Calculated results with some random noise added

| Crystal | Space group | Case | Functional | Fixed-charge binding energy (q = -2) [eV] |
|---|---|---|---|---|
| polar orthorhombic HfO2 | Pca21 | La substituting for Hf next to the La-on-Hf substitution | approximate HSE06 | 0.03 |